Estimates, from a fitted model

Columns: ML-estimated band gap E_g [electron volts]; ML-estimated Debye θ [K]; ML-estimated mean atomic volume [Å³]; ML-estimated formation enthalpy [eV/atom]
Be2SnGeAs4 | 1.25 373 21 -0.20
In0.07Ga1.93HgSe4 [I-4] | 1.92 204 25 -0.61
ZrS5 | 1.50 227 22 -0.95
Cs0.6Na0.4O3 | 2.33 197 18.4 -0.66
K3SbO4 [P2/c, monoclinic] | 3.65 336 16.9 -1.85
ZnSiSb2 | 1.18 280 27 -0.06
Rb2NaBiBr4.6I1.4 | 2.31 131 38 -1.36
KYSe2 | 3.27 256 29 -2.02
Li3NbTe4 | 1.81 124 32 -0.76
Tb4Ge3Se6O6 | 2.31 258 19.4 -2.19
ScSn2BO5 | 2.67 344 14.3 -2.43
SmH3 (samarium trihydride) | 2.48 400 10.3 -0.61
Cs2ZrI6 (cesium zirconium iodide) | 2.30 107 44 -1.47
Mg0.03Ga1.97O3 | 5.04 562 10.4 -2.28
InMgAsO5 | 4.33 450 12.5 -2.10
BiAs4HSe7 | 1.19 172 24 -0.14
SnAu4H20C8Se2 | 2.43 187 11.7 0.00
SrZnS2 | 3.31 315 23 -1.69
Na0.01Li0.99NbY0.0076O3 | 3.87 533 10.6 -2.79
Cd3AgP0.22Te0.78S6 | 1.98 198 24 -0.44
Mn0.98Zn0.02O | 3.81 507 11.0 -1.99
Ga0.635Si0.0108Ag0.665Ge0.3492S2 | 2.75 253 22 -0.61
Li2Ga2GeTe6 [Fdd2, orthorhombic] | 1.11 181 29 -0.55
Sc2SI2O11 | 4.59 311 14.4 -1.87